Task: estimate the ML-r2SCAN shifted to the HSE06 gap result for hexagonal CaGa3Al9O19 (space group P6_3/mmc, #194).
Answer: refractive index at 589 nm (across c) 1.76

Task: estimate the ML-r2SCAN shifted to the HSE06 gap result for rhombohedral Mg2RbIO6 (space group R3, #146).
Answer: refractive index at 589 nm (across c) 1.75

Q: What does ML-r2SCAN shifted to the HSE06 gap + spin-orbit coupling give for PbFCl-type BaHCl?
A: The refractive index at 589 nm (across c) is 1.89.

Task: estimate the ML-r2SCAN+rVV10 shifted to the HSE06 gap result for tetragonal Rb4TlCl5 (space group I4/m, #87).
Answer: refractive index at 589 nm (across c) 1.68

Q: What does ML-r2SCAN shifted to the HSE06 gap give for tetragonal CaCu2F8 (space group I422, #97)?
A: The refractive index at 589 nm (across c) is 1.62.

Q: What does ML-r2SCAN+U shifted to the HSE06 gap give for CoGeO3 (space group R3c)?
A: The refractive index at 589 nm (across c) is 2.07.

Task: estimate the ML-r2SCAN shifted to the HSE06 gap result for trigonal Na2CeAs2 (space group P-3m1, #164).
Answer: refractive index at 589 nm (across c) 4.31

Task: estimate the ML-r2SCAN+rVV10 shifted to the HSE06 gap result for rhombohedral Tl2ZrInCl6 (space group R3, #146).
Answer: refractive index at 589 nm (across c) 2.21